Surrogate-model predictions

At the ML-predicted r2SCAN+rVV10 level, tetragonal Cr₅B₃(112)/cubic RuAl(111) shows a work of separation of 5.4 J/m². At the ML-predicted r2SCAN+rVV10 level, C2/m Sr2Ru3O10(10-1) on R-3m CaCN2(11-20) (remark: this method failed a lab check: work of separation) shows a work of separation of 1.1 J/m². At the ML-predicted r2SCAN+rVV10 level, cubic LaMg(100)/orthorhombic Al₂TiO₅(010) (remark: this method failed a lab check: work of separation) shows a work of separation of 1.6 J/m². According to ML-predicted r2SCAN+rVV10, rhombohedral Bi(0001)/C49 HfGe₂(010) has a work of separation of 1 J/m². At the ML-predicted r2SCAN+rVV10 level, cubic Co₂MnGa(110)/orthorhombic PdSe₂(001) (remark: this method failed a lab check: work of separation) shows a work of separation of 1.7 J/m². According to ML-predicted r2SCAN+rVV10, rhombohedral IrF₃(0001)/SiO₂(101) (P4₁2₁2) has a work of separation of 2.1 J/m². According to ML-predicted r2SCAN+rVV10, cubic LaMg(100)/hexagonal Cd(101̄1) has a work of separation of 2 J/m². At the ML-predicted r2SCAN+rVV10 level, stannite-type Cu₂CdSnTe₄(101)/monoclinic BiO₂(100) shows a work of separation of 0.4 J/m². According to ML-predicted r2SCAN+rVV10, hexagonal Mg(101̄0)/cubic FeRh(110) has a work of separation of 2.5 J/m². According to ML-predicted r2SCAN+rVV10, TiAl3-type NbGa₃(001)/cubic V₃Ge(110) has a work of separation of 4.2 J/m². According to ML-predicted r2SCAN+rVV10, Pm-3m HoTl(100) on I4/mmm Na2HgO2(001) (remark: this method failed a lab check: work of separation) has a work of separation of 2.6 J/m². At the ML-predicted r2SCAN+rVV10 level, P63/mmc Cd(0001) on P-6m2 NbN(10-12) shows a work of separation of 2.4 J/m². According to ML-predicted r2SCAN+rVV10, Fm-3m Pt(111) on R-3 NaBiO3(0001) (remark: this method failed a lab check: work of separation) has a work of separation of 1.3 J/m². According to ML-predicted r2SCAN+rVV10, P-6m2 WC(10-10) on P63mc MoN(10-10) has a work of separation of 4.3 J/m². At the ML-predicted r2SCAN+rVV10 level, Fm-3m CrN(100) on Pm-3m CsPbBr3(100) shows a work of separation of 0.7 J/m². At the ML-predicted r2SCAN+rVV10 level, Fm-3m Ir(111) on Pm-3m CsCl(110) (remark: this method failed a lab check: work of separation) shows a work of separation of 0.7 J/m². According to ML-predicted r2SCAN+rVV10, B1 HoS(100)/tetragonal AgAuF₄(100) (remark: this method failed a lab check: work of separation) has a work of separation of 3.6 J/m². According to ML-predicted r2SCAN+rVV10, Pm-3n V3Ge(100) on R-3 MgPSe3(0001) (remark: this method failed a lab check: work of separation) has a work of separation of 2.3 J/m². According to ML-predicted r2SCAN+rVV10, body-centered cubic Mo(110)/orthorhombic IrSi(011) has a work of separation of 4.2 J/m². According to ML-predicted r2SCAN+rVV10, tetragonal WSi₂(001)/cubic NiAl(110) has a work of separation of 3 J/m². At the ML-predicted r2SCAN+rVV10 level, CaCu5-type YCo₅(0001)/trigonal HfSe₂(0001) (remark: this method failed a lab check: work of separation) shows a work of separation of 1.4 J/m². According to ML-predicted r2SCAN+rVV10, antifluorite Rh₂P(110)/B2 TbZn(110) has a work of separation of 3.3 J/m². According to ML-predicted r2SCAN+rVV10, Ni(001) on VC(110) (rock salt structure) (remark: this method has passed no lab check, and failed one on pairs that react) has a work of separation of 4.8 J/m². According to ML-predicted r2SCAN+rVV10, simple cubic Po(100)/face-centered cubic Au(100) has a work of separation of 1.3 J/m². According to ML-predicted r2SCAN+rVV10, AlB2-type ThNi₂(0001)/hexagonal LiPd(101̄1) has a work of separation of 2.8 J/m². According to ML-predicted r2SCAN+rVV10, C2/m Sr2Ru3O10(10-1) on Fm-3m AgCl(100) (remark: this method failed a lab check: work of separation) has a work of separation of 0.7 J/m². At the ML-predicted r2SCAN+rVV10 level, Cd(0001) on LaAlO₃(112̄0) (remark: this method failed a lab check: a work of adhesion's change between two substrates) shows a work of separation of 0.6 J/m². According to ML-predicted r2SCAN+rVV10, hexagonal SrAg₅(0001)/413 MAX phase AlTi₄N₃(0001) has a work of separation of 3.1 J/m². According to ML-predicted r2SCAN+rVV10, P6222 NbSi2(10-10) on Fd-3m MgCu2(100) has a work of separation of 3.2 J/m². At the ML-predicted r2SCAN+rVV10 level, Pm-3m K3OI(100) on R-3m TlErS2(0001) shows a work of separation of 0.5 J/m². At the ML-predicted r2SCAN+rVV10 level, rhombohedral Sb₂TeSe₂(0001)/rhombohedral MoS₂(0001) shows a work of separation of 0.3 J/m². At the ML-predicted r2SCAN+rVV10 level, Fm-3m PrH2(111) on I4/mmm Gd2BiO2(101) shows a work of separation of 1.4 J/m².